# Neural-network predictions for known or invented materials (not simulated directly)

formula; symmetry; case; functional; remark; result
W2Ag21B6; Fm-3m; (111) surface; ML-r2SCAN meta-GGA; -; specific surface energy 1.1 J m⁻²
YScAu2Ga2; P-3m1; -; ML-r2SCAN meta-GGA; -; bulk elastic modulus 102 GPa
Al2Ga4Ni3Ge6; P-3m1; -; ML-r2SCAN meta-GGA; -; bulk elastic modulus 96 GPa
RhTiSrO6; P312, no. 149; -; ML-HSE06 hybrid DFT; -; optical permittivity ε_opt 6.5
Ge47Te40Zr13 glass; -; -; ML-r²SCAN+rVV10; a learned potential made the glass; ρ 5.5 g/cc
Mo3GaNaO8; P63mc, no. 186; -; ML-r²SCAN+U; -; bulk elastic modulus 158 GPa
YScO4; Cm, no. 8; N_O; ML-DD-RSH-CAM; further charges may be stable; ε(0/-) − Ev 3.7 eV
Sr2IrB10; Pbam; (041) surface; ML-r2SCAN meta-GGA; -; E_vac − EF 3.9 eV
EuAu2Ni2; P4/nmm; -; ML-HSE06 hybrid DFT; -; predicted Eg 0.0 eV
GaAl2NpBa2F12; P3m1, no. 156; temperature: 300 K; ML-r2SCAN meta-GGA; -; lattice thermal conductivity without isotope scattering 1.0 W/m·K
Ni3CuGaZn3; Pmma, no. 51; -; ML-r2SCAN meta-GGA; -; predicted Eg 0.0 eV
(100) Mo2V9O17F7 surface; I-4m2, no. 119; from the bulk band edges; ML-r²SCAN+U; -; ionization potential 5.5 eV